{"formula": "Hg₀.₀₆₂₅Zn₀.₉₃₇₅S₀.₁₈₇₅Te₀.₈₁₂₅–In₀.₄₃₇₅Ga₀.₅₆₂₅Sb heterointerface on InP(001)", "xc": "ML-HSE06 + SOC", "remark": "this method failed a lab check", "electron barrier from the first layer into the second [eV]": -0.37}
{"formula": "In₀.₇₅Al₀.₂₅P–Si₀.₇₅Ge₀.₂₅ heterointerface on InP(001)", "xc": "ML-HSE06 + SOC", "remark": "this method failed a lab check", "electron barrier from the first layer into the second [eV]": -0.66}
{"formula": "Al₀.₈₇₅Ga₀.₁₂₅As–In₀.₅Ga₀.₅As₀.₁₂₅P₀.₈₇₅ heterointerface on GaAs(110)", "xc": "ML-HSE06 + SOC", "remark": "this method failed a lab check", "electron barrier from the first layer into the second [eV]": -0.06}
{"formula": "In₀.₁₈₇₅Al₀.₈₁₂₅As–Hg₀.₂₅Cd₀.₇₅S₀.₃₇₅Se₀.₆₂₅ heterointerface on GaP(001)", "xc": "ML-HSE06 + SOC", "remark": "this method failed a lab check", "electron barrier from the first layer into the second [eV]": -0.82}
{"formula": "Zn0.6875Cd0.3125Se/Zn0.5625Cd0.1875Mg0.25S0.625Se0.375 on Si0.25Ge0.75(001)", "xc": "ML-HSE06 + SOC", "remark": "this method failed a lab check", "electron barrier from the first layer into the second [eV]": 0.29}
{"formula": "AlAs0.25Sb0.75/AlAs0.9375Sb0.0625 on CdS0.6875Se0.3125(001)", "xc": "ML-HSE06 + SOC", "remark": "this method failed a lab check", "electron barrier from the first layer into the second [eV]": -0.34}
{"formula": "In0.5625Al0.3125Ga0.125P/In0.5625Ga0.4375As on Al0.75Ga0.25As(110)", "xc": "ML-HSE06 + SOC", "remark": "this method failed a lab check", "electron barrier from the first layer into the second [eV]": -0.61}
{"formula": "AlAs₀.₆₈₇₅P₀.₃₁₂₅–In₀.₁₂₅Al₀.₈₇₅P heterointerface on GaP(001)", "xc": "ML-HSE06 + SOC", "remark": "this method failed a lab check", "electron barrier from the first layer into the second [eV]": -0.01}
{"formula": "indium arsenide–In₀.₉₃₇₅Al₀.₀₆₂₅As₀.₈₁₂₅Sb₀.₁₈₇₅ heterointerface on InAs₀.₇₅Sb₀.₂₅(001)", "xc": "ML-HSE06 + SOC", "remark": "this method failed a lab check", "electron barrier from the first layer into the second [eV]": 0.11}
{"formula": "Al₀.₆₈₇₅Ga₀.₃₁₂₅As–Al₀.₁₂₅Ga₀.₈₇₅Sb heterointerface on InSb(110)", "xc": "ML-HSE06 + SOC", "remark": "this method failed a lab check", "electron barrier from the first layer into the second [eV]": 0.43}
{"formula": "Al₀.₁₂₅Ga₀.₈₇₅As₀.₃₇₅Sb₀.₆₂₅–In₀.₄₃₇₅Al₀.₅₆₂₅As heterointerface on MgS₀.₅Te₀.₅(110)", "xc": "ML-HSE06 + SOC", "remark": "this method failed a lab check", "electron barrier from the first layer into the second [eV]": -0.08}
{"formula": "In₀.₃₇₅Ga₀.₆₂₅As₀.₁₂₅Sb₀.₈₇₅–AlAs₀.₁₈₇₅Sb₀.₈₁₂₅ heterointerface on GaSb(001)", "xc": "ML-HSE06 + SOC", "remark": "this method failed a lab check", "electron barrier from the first layer into the second [eV]": 0.61}
{"formula": "In₀.₆₈₇₅Ga₀.₃₁₂₅As₀.₃₁₂₅P₀.₆₈₇₅–gallium arsenide heterointerface on GaSb(110)", "xc": "ML-HSE06 + SOC", "remark": "this method failed a lab check", "electron barrier from the first layer into the second [eV]": -0.17}
{"formula": "In₀.₄₃₇₅Ga₀.₅₆₂₅As–indium phosphide heterointerface on GaAs(001)", "xc": "ML-HSE06 + SOC", "remark": "this method failed a lab check", "electron barrier from the first layer into the second [eV]": 0.19}
{"formula": "GaAs₀.₂₅Sb₀.₇₅–aluminum phosphide heterointerface on InAs(001)", "xc": "ML-HSE06 + SOC", "remark": "this method failed a lab check", "electron barrier from the first layer into the second [eV]": -0.23}
{"formula": "In₀.₃₇₅Ga₀.₆₂₅As₀.₆₂₅P₀.₃₇₅–In₀.₀₆₂₅Ga₀.₉₃₇₅As heterointerface on GaAs(001)", "xc": "ML-HSE06 + SOC", "remark": "this method failed a lab check", "electron barrier from the first layer into the second [eV]": 0.03}
{"formula": "ZnS/Ge0.96875Sn0.03125 on Si0.6875Ge0.3125(001)", "xc": "ML-HSE06 + SOC", "remark": "this method failed a lab check", "electron barrier from the first layer into the second [eV]": -0.13}
{"formula": "Al₀.₆₈₇₅Ga₀.₃₁₂₅As–In₀.₁₈₇₅Al₀.₅Ga₀.₃₁₂₅As heterointerface on AlAs₀.₆₈₇₅Sb₀.₃₁₂₅(001)", "xc": "ML-HSE06 + SOC", "remark": "this method failed a lab check", "electron barrier from the first layer into the second [eV]": -0.10}
{"formula": "Al₀.₃₁₂₅Ga₀.₆₈₇₅N–In₀.₁₈₇₅Al₀.₀₆₂₅Ga₀.₇₅N heterointerface on GaN(0001)", "xc": "ML-HSE06 + SOC", "remark": "this method failed a lab check", "electron barrier from the first layer into the second [eV]": -0.81}
{"formula": "MgS₀.₃₇₅Te₀.₆₂₅–In₀.₉₃₇₅Al₀.₀₆₂₅As₀.₆₈₇₅P₀.₃₁₂₅ heterointerface on GaSb(110)", "xc": "ML-HSE06 + SOC", "remark": "this method failed a lab check", "electron barrier from the first layer into the second [eV]": -1.42}
{"formula": "CdSe₀.₃₇₅Te₀.₆₂₅–In₀.₅₆₂₅Al₀.₄₃₇₅As heterointerface on AlAs₀.₅Sb₀.₅(001)", "xc": "ML-HSE06 + SOC", "remark": "this method failed a lab check", "electron barrier from the first layer into the second [eV]": 0.08}
{"formula": "zinc selenide–GaAs₀.₅₆₂₅Sb₀.₄₃₇₅ heterointerface on In₀.₄₃₇₅Ga₀.₅₆₂₅As(001)", "xc": "ML-HSE06 + SOC", "remark": "this method failed a lab check", "electron barrier from the first layer into the second [eV]": -0.08}
{"formula": "In₀.₃₁₂₅Al₀.₆₈₇₅As–Al₀.₅Ga₀.₅Sb heterointerface on InP(001)", "xc": "ML-HSE06 + SOC", "remark": "this method failed a lab check", "electron barrier from the first layer into the second [eV]": 0.15}
{"formula": "In₀.₅₆₂₅Ga₀.₄₃₇₅As–In₀.₁₂₅Al₀.₈₇₅As₀.₅Sb₀.₅ heterointerface on InP(001)", "xc": "ML-HSE06 + SOC", "remark": "this method failed a lab check", "electron barrier from the first layer into the second [eV]": 0.97}